Surrogate-model predictions

formula  space group  system  functional  result
hafnon (hafnium silicate)  -  Na_Si-Zr_Si associate  ML-estimated HSE06  binding energy E_b (neutral pair from neutral constituents, positive = bound) 0.43 eV
4H-silicon carbide  -  P-on-C substitution paired with a vanadium interstitial defect  ML-predicted HSE06  binding energy E_b (n-type limit, E_F = E_c, positive = bound) 0.8 eV
IGZO  P2/m  Ge_Ga-Hf_In associate, ordered alloy  ML-estimated HSE06  binding energy E_b ((Ge_Ga–Hf_In)^+2 formed from Ge_Ga^+1 + Hf_In^+1, positive = bound) -0.2 eV
β-silicon nitride  -  P_Si-Te_N associate  surrogate HSE06  binding energy E_b (E_F = E_v + E_g/2, positive = bound) 0.15 eV
gallium arsenide  -  In_Ga-Lu_Ga associate  surrogate HSE06  binding energy E_b (E_F = E_v + E_g/2, positive = bound) -0.03 eV
wurtzite GaN  P63mc  C on Ga's site next to interstitial Li  ML-predicted HSE06  binding energy E_b ((C_Ga–Li_i)^0 formed from C_Ga^+1 + Li_i^+1 + 2 e⁻, positive = bound) 0.95 eV
Cu2O  Pn-3m  F on O's site next to Ti on Cu's site  ML-HSE06  binding energy E_b ((F_O–Ti_Cu)^+1 formed from F_O^0 + Ti_Cu^+1, positive = bound) 0.15 eV
ferroelectric orthorhombic hafnium oxide  -  Ca_Hf-Sc_Hf associate  ML-predicted HSE06  binding energy E_b ((Ca_Hf–Sc_Hf)^-3 formed from Ca_Hf^-2 + Sc_Hf^-1, positive = bound) -0.28 eV
α-calcium fluoride  -  Ga_Ca-Zn_Ca associate  ML-estimated HSE06  binding energy E_b (E_F = E_v + E_g/2, positive = bound) 0.32 eV
wurtzite ZnO  P63mc  F on O's site next to interstitial N  ML-predicted HSE06  binding energy E_b (p-type limit, E_F = E_v, positive = bound) -0.95 eV
germanium  -  Cl_i-Na_i associate  estimated HSE06  binding energy E_b ((Cl_i–Na_i)^+2 formed from Cl_i^+1 + Na_i^+1, positive = bound) 0.05 eV
bixbyite indium oxide  Ia-3  P_O-Ti_In associate  surrogate HSE06  binding energy E_b ((P_O–Ti_In)^+2 formed from P_O^+1 + Ti_In^+1, positive = bound) 0.29 eV